Approximate values from a learned model for possibly hypothetical materials (not calculations).

We ran ML-r2SCAN on a-Fe–Ti–B–N (53 at.% Fe, 6 at.% Ti, 32 at.% B and 9 at.% N) (remark: a learned potential made the glass; the modulus is about 15% above a fully relaxed glass's) and found that its elastic modulus is 209 GPa.

We ran ML-r2SCAN+rVV10 on the strontium bismuth vanadium oxide SrBi6V4O20 (#2) and found that its bulk modulus is 60 GPa.

We ran ML-LDA on the (11-20) surface plane of Mg-Fe compound MgFe5 (#191) and found that its E_vac − E_F is 4.23 eV.

We ran ML-r2SCAN on Ba6LaP6Sb2Y3 (#147) and found that its E_form is -1.45 eV/atom.

We ran ML-HSE06 on the (2-1-12) surface plane of yttrium copper silver oxide Y6CuAgO10 (#157) (from the bulk band edges) and found that its valence band maximum below the vacuum level is 5.24 eV.

When MgSe4H (C2/c) is calculated with ML-r2SCAN+rVV10, the effective hole mass is 1.03 m_e.

We ran ML-r2SCAN+U on CuFeInO4 (P2/m) (at 300 K) and found that its κ_L (isotopically pure) is 14.0 W/m-K.

When N on O's site in Sr4Nb2O9 (P63/m) is calculated with ML-HSE06 (remark: further charges may be stable), the donor level (+/0) above E_v is 1.86 eV.

When Ni–Cu–P amorphous alloy (41 at.% Ni, 34 at.% Cu and 25 at.% P) is calculated with ML-r2SCAN (remark: a learned potential made the glass), the per-atom formation energy is -0.22 eV/atom.

When nickel in rhodium at 900 K is calculated with ML-r2SCAN, the grain-boundary segregation free energy ΔG_seg is -0.21 eV.

We ran ML-G0W0 with spin-orbit coupling on Ba3PO2N2H (C2/c) and found that its predicted band gap is 4.34 eV.

When the nickel tungsten oxide NiW2O7 (#13) is calculated with ML-HSE06, the optical permittivity ε_opt is 4.75.

When the (10-10) surface plane of bismuth selenide Bi3Se4 (#176) is calculated with ML-r2SCAN, the r2SCAN-calculated nitrogen adsorption energy ΔE_N is 0.89 eV.

We ran ML-r2SCAN+rVV10 on amorphous Hf52Al37Sc11 oxide (remark: a learned potential made the glass) and found that its material density is 7.03 g/cc.

When SbTiZn (#160) is calculated with ML-r2SCAN+rVV10, the shear modulus G is 43.7 GPa.

When the yttrium indium nitride Y4In2N (#12) is calculated with ML-r2SCAN, the unscreened plasma frequency is 2.46 eV.